| formula | functional | remark | interface separation energy [J m-2] |
|---|---|---|---|
| P6₃/mmc Be (0001)/F-43m InSb (110) junction, lattice match 3 | ML-r²SCAN+rVV10 | this method failed a lab check | 1.02 |